Predictions of a model fitted to DFT for real and hypothetical materials

* V₂Ir₂Mg₃Ge₄ in #71: ML-r2SCAN bulk modulus B 114 GPa
* MgLi₂H₄ in #139, Mn-on-Mg substitution: ML-HSE06 (remark: further charges may be stable) (+/0) thermodynamic transition level above the valence band edge 1.6 eV
* tetragonal MoO₂(001)/ZnAl₂O₄(100): ML-r2SCAN+rVV10 (remark: this method failed a lab check) work per unit area to separate the interface into two free surfaces 2.7 J m⁻²
* AlVZrY in #38: ML-r2SCAN, quasi-harmonic to first order αV/3 at 300 K (r2SCAN) 10 ppm/°C
* Al₂ZnSiP₄ in #121: ML-r2SCAN G-modulus 55 GPa
* H-terminated diamond(001) covered by Mo₃S₄: ML-r2SCAN interfacial energy per unit area (γ_int) 1.2 J m⁻²
* Al₈SiAs₇ in #216: ML-r2SCAN mean linear CTE at 300 K 5 ppm/°C
* La₃Pt/HfO₂ interface, with 2 O/nm² at the interface: ML-r2SCAN (remark: a learned potential made the glass) rigid work of separation 3.5 J m⁻²